Machine-learning estimates, not calculations

compound & symmetry & system & theory & remark & charge-state transition level (+1/+2) referenced to the VBM [eV] \\
\hline
o-HfO2 & Pca2_1 & (W_Hf–H_i) defect complex & ML-estimated HSE06 & shallow levels aren't counted & 3.3 \\